Estimates, from a fitted model

Columns: ML-estimated static dielectric constant; ML-estimated bulk modulus [gigapascals]
Ba2 Nb1 S6 Sm1 39.6 65
Al1 N1 Na3 P3 S9 7.7 22.7
O6 Pd1 Pr2 Ti1 23.4 160
NaYbAs2O7 9.0 74
Ba2 Mg1 O7 Sn2 14.3 127
Ir1 La2 Mg1 S6 17.3 84
Ho3 O7 Sb1 20.2 164
Co1 Cu1 N2 O17 Ta4 17.7 100